Surrogate-model predictions

According to ML-estimated r2SCAN+rVV10, BaTe2(101) (I4/mcm) covered by Nb3B4(001) (Immm) (remark: this method failed a lab check: work of separation) has a work of separation of 2.5 J/m².

According to ML-estimated r2SCAN+rVV10, R-3m PtCoO2(01-12) on I4/mmm In(101) has a work of separation of 1.68 J/m².

According to ML-estimated r2SCAN+rVV10, Cmcm ZrTe5(010) on I4/mmm La2O2Te(101) (remark: this method failed a lab check: work of separation) has a work of separation of 0.43 J/m².

According to ML-estimated r2SCAN+rVV10, RbBr(100) (Fm-3m) covered by V5Si3(100) (I4/mcm) (remark: this method failed a lab check: work of separation) has a work of separation of 0.79 J/m².